The following values are all machine-learning estimates of the named functional's results, rather than calculations or measurements. Some random noise has been added.

At the surrogate r2SCAN meta-GGA level, the work of separation (relaxed, with the impurity staying on whichever surface gives the lower energy) for a layer of TiAl(101) on a substrate of tetragonal zirconia-type HfO2(101) with titanium at 1/4 monolayer coverage sandwiched between them (remark: not checked against measurements) is about 1.06 J m⁻².
The entry for the complex formed by oxygen replacing carbon and arsenic replacing carbon in 4H-silicon carbide records the surrogate HSE06 hybrid DFT binding energy (positive if they attract) (between neutral defects) as about 0.6 eV.
This section concerns an interstitial sodium atom at the ZrSi2/Ge(001) interface (remark: an idealized interface), whose interface segregation energy in surrogate r2SCAN meta-GGA is -1.5 eV.
Note that the surrogate r2SCAN meta-GGA interfacial dopant segregation energy for tellurium substituting for Ge located at the Ge(001)/Zr2Si boundary (remark: an idealized interface) is -3.14 eV.
For CuZn(110) on N-terminated tungsten carbide-type TaN(0001) with chlorine at an areal density of 6.1 nm^-2 between them (remark: this method has passed no lab check, and failed one on pairs that react), the work of adhesion (energy per area to part the interface into relaxed surfaces, leaving the impurity where the energy is lower) at the surrogate r2SCAN+rVV10 level of theory is about 1.1 J m⁻².
Estimated segregation energy (negative when the best interface site is more stable than a site inside the semiconductor) for the carbon interstitial at an interface site in the Sb/SiGe(110) stack (remark: an idealized interface) (surrogate r2SCAN meta-GGA): about -0.9 eV.
When a H_{N}-Cr_{Al} pair in 2H-AlN is treated with surrogate HSE06 hybrid DFT, the complex binding energy (energy released on pairing) for neutral pair from neutral constituents is 0.35 eV.
For Cr on Zn's site next to interstitial Cu in zinc-blende ZnSe (F-43m), the binding energy (positive if they attract) (between neutral defects) at the surrogate HSE06 hybrid DFT level of theory is 0.8 eV.
For the interstitial-to-cluster binding energy of the Al_i defect added to a dopant-vacancy complex of composition Sb4V in Si (silicon) (remark: all defects neutral), surrogate HSE06 hybrid DFT yields 2.65 eV.
Next is the zinc-silver pair (Zn_i–Ag_i) in zinc-blende Si0.5Ge0.5 (ordered alloy structure), where surrogate HSE06 hybrid DFT puts the pairing energy for neutral pair from neutral constituents (positive = bound) at about 0.7 eV.
Turning to the Ga_Ge-Nb_Ge associate in zincblende Si0.5Ge0.5 (ordered mixed crystal), the surrogate HSE06 hybrid DFT complex binding energy (neutral pair from neutral constituents, energy cost of separating the pair) amounts to 1.7 eV.
Entry for a vacancy with one P on neighbouring lattice sites in diamond-cubic Ge (Fd-3m) after capturing the chromium interstitial: surrogate HSE06 hybrid DFT capture energy (drop in energy on adding one neutral interstitial to the neutral cluster) = 3.26 eV.
